Surrogate-model predictions for real and hypothetical materials

## (102) InBP2 surface [I-42d, #122]
ML-r2SCAN+rVV10 results
ionization potential: 5.48 eV